Properties predicted by machine learning.

When the Mg₀.₉₃₇₅Cd₀.₀₆₂₅Te/Mg₀.₇₅Zn₀.₂₅Te heterojunction (substrate: MgTe(001)) is calculated with ML-HSE06 + SOC, the predicted E_g(Cd₀.₀₆₂₅Mg₀.₉₃₇₅Te) is 2.88 eV.